A fitted model's guesses for known or invented materials (not first-principles results):

With ML-r²SCAN+rVV10 and r²SCAN, we obtain for tetragonal AcTeCl [No. 129] an average longitudinal optical (LO) phonon energy of 20 meV.
With ML-r2SCAN, we obtain for LaHfF7 [P21] an average longitudinal optical (LO) phonon energy of 46 meV.
With ML-r2SCAN, we obtain for M'-gadolinium tantalate an average longitudinal optical (LO) phonon energy of 70 meV.
Calculations on Cu2Y2B2TeS10 [P21/c] with ML-r2SCAN yield an average longitudinal optical (LO) phonon energy of 26 meV.
With ML-r2SCAN, we obtain for monoclinic strontium sulfate (SrSO₄) [No. 14] an average longitudinal optical (LO) phonon energy of 44 meV.
Calculations on orthorhombic AsSbS₃ [No. 62] with ML-r²SCAN+rVV10 and r²SCAN yield an average longitudinal optical (LO) phonon energy of 26 meV.
With ML-r²SCAN+rVV10 and r²SCAN, we obtain for rhombohedral InAsSe₃ [No. 148] an average longitudinal optical (LO) phonon energy of 20 meV.
With ML-r²SCAN+rVV10 and r²SCAN, we obtain for TlBiOSe [P4/nmm] an average longitudinal optical (LO) phonon energy of 24 meV.
Calculations on orthorhombic Ga₂Ba₃N₄ [No. 52] with ML-r2SCAN yield an average longitudinal optical (LO) phonon energy of 41 meV.
Calculations on tetragonal strontium orthoplumbate (Sr₂PbO₄) [No. 138] with ML-r2SCAN yield an average longitudinal optical (LO) phonon energy of 51 meV.
Calculations on orthorhombic lithium thiogallate with ML-r²SCAN+rVV10 and r²SCAN yield an average longitudinal optical (LO) phonon energy of 48 meV.
Calculations on monoclinic In₂ZnSe₂S₂ [No. 5] with ML-r²SCAN+rVV10 and r²SCAN yield an average longitudinal optical (LO) phonon energy of 30 meV.